Rough figures, taken from calculations and perturbed at random.

For Si substituting for Al or Ga at the Al0.25Ga0.75N/GaN(0001) interface (areal density 0.95 × 10¹⁴ cm⁻²), approximate r2SCAN meta-GGA gives the ΔE_seg (Al0.25Ga0.75N bulk → interface) as 0.0 eV.
Note on the Si0.75Ge0.25/Si(110) heterojunction with Na incorporated interstitially at the interface (areal density 1.19 × 10¹⁴ cm⁻²) (remark: the alloy is an ordered stand-in): E_seg (from bulk Si) with approximate r2SCAN meta-GGA is -0.18 eV.
The approximate r²SCAN+rVV10 with HSE06 band edges number for the valence-band edge of AlInAs2 above that of LaCuO2 of tetragonal AlInAs2(001) [zincblende (100)] deposited on rhombohedral LaCuO2(01-12) is 1.96 eV.
The short answer is that the approximate r2SCAN meta-GGA E_bind of the vacancy-impurity complex (attractive if > 0) for iridium-vacancy-assisted migration of iridium-site silicon in cubic Ir (Fm-3m, fcc) is 0.2 eV.
